Output of a DFT surrogate for materials that may not exist.

With an ML model of a learned potential, we obtain for amorphous Sb20Ge22S58 a ρ_mass of 3.53 g/cc.
Calculations on amorphous As58Ge9Se22Te11 with an ML model of a learned potential yield a ρ_mass of 4.61 g/cc.
With an ML model of a learned potential, we obtain for melt-quenched amorphous (Ta₂O₅)₀.₃₄₁(Sc₂O₃)₀.₂₈₅(SiO₂)₀.₃₇₄ a ρ_mass of 5.15 g/cc.
With an ML model of a learned potential, we obtain for amorphous Si12Sb4As67S17 a ρ_mass of 3.90 g/cc.
Calculations on amorphous Al51Si25La24 oxide with an ML model of a learned potential yield a ρ_mass of 3.72 g/cc.
Calculations on amorphous Si21Te71Se8 with an ML model of a learned potential yield a ρ_mass of 4.67 g/cc.
Calculations on amorphous Ge42Sb17Se22Te19 with an ML model of a learned potential yield a ρ_mass of 5.20 g/cc.
With an ML model of a learned potential, we obtain for melt-quenched amorphous Ge₀.₄₃Al₀.₃₉Y₀.₁₈O₁.₁₄₃N₀.₃₈₁ a ρ_mass of 3.94 g/cc.
With an ML model of a learned potential, we obtain for melt-quenched amorphous (MgO)₀.₈₁₉(SiO₂)₀.₁₄₅(La₂O₃)₀.₀₃₆ a ρ_mass of 3.30 g/cc.
Calculations on melt-quenched amorphous Si₁₃As₁₀Sb₁₃Te₄₃S₂₁ (at.%) with an ML model of a learned potential yield a ρ_mass of 4.43 g/cc.
Calculations on melt-quenched amorphous Ga₂₈Se₇₂ (at.%) with an ML model of a learned potential yield a ρ_mass of 4.44 g/cc.
Calculations on melt-quenched amorphous Si₀.₆₁Ta₀.₂₆Al₀.₁₃O₁.₄₇₆N₀.₃₉₂ with an ML model of a learned potential yield a ρ_mass of 3.91 g/cc.